HAsCrO5 (P2_1/c, monoclinic) by ML-r2SCAN+rVV10 => widest gap in the phonon density of states 1953 cm-1